ML estimates:

an ML model of a dielectric-dependent hybrid + spin-orbit coupling predicts that the interface of Ba0.5Pb0.5ZrO3 with LaScO3 on KNbO3(001) (remark: this method failed a lab check) has a conduction band discontinuity ΔE_c (positive if higher in LaScO3) of 1.71 eV.

ML-DFT-HSE06 predicts that a (100) slab of Mg2Sn2SbP3 (C2, monoclinic) (from the bulk band edges) has a valence band maximum below the vacuum level of 5.58 eV.